Estimates, from a fitted model

Near room temperature, the ML-estimated thermal conductivity of Er6Cl is 2.79 W/(m K).
Using Lu2S4Co? Its ML-estimated bandgap is 1.89 eV.
The ML-estimated static permittivity of Al0.99Bi0.01RbO2 is 9.6.
Working with BaGa2As2O7? Remember its ML-estimated static dielectric constant is 9.0.
entry: Ti2SeO6 [C2/m] | ML-estimated formation enthalpy | -2.39 eV atom⁻¹
-- ML-estimated characteristic Debye temperature of TbOs2 is 236 K
Mg3RuO2(BiO3)2 (room temperature) — ML-estimated enthalpy of formation: -1.90 eV per atom
Example 2.3. Ca3Cu4Sn13 has an ML-estimated specific electrical resistance of 33.4 μΩ·cm.